Estimates for ideal, clean interfaces

surrogate r2SCAN+rVV10 predicts that Pnma Ir2Si(100) on I4/mmm In(101) has a work of interfacial separation of 3.35 J m-2.